Estimates for ideal, clean interfaces

1. Pm-3m HfIr3(111) on Cmcm LaRh(010): ML-r²SCAN+rVV10 work of separation (WoS) 3 J m⁻²
2. P63/mmc ZrNi3(10-10) on C2/c BiVO4(110): ML-r²SCAN+rVV10 (remark: this method failed a lab check: work of separation) work of separation (WoS) 2.14 J m⁻²
3. ZnSnSb$_{2}$(101)/V$_{2}$O$_{5}$(001) stack: ML-r²SCAN+rVV10 work of separation (WoS) 0.82 J m⁻²
4. R-3m Bi2Se3(0001) on R-3m CuCrO2(1-102): ML-r²SCAN+rVV10 work of separation (WoS) 0.45 J m⁻²
5. MgPd(100)/NbB(010) stack: ML-r²SCAN+rVV10 work of separation (WoS) 4.87 J m⁻²
6. Ti$_{2}$GaC(0001)/NaMgF$_{3}$(001) stack: ML-r²SCAN+rVV10 (remark: this method failed a lab check: work of separation) work of separation (WoS) 1.23 J m⁻²
7. VB$_{2}$(10-12)/SrSn(001) stack: ML-r²SCAN+rVV10 work of separation (WoS) 2.28 J m⁻²
8. LaZn$_{5}$(10-10)/Mo$_{2}$N(001) stack: ML-r²SCAN+rVV10 work of separation (WoS) 2.49 J m⁻²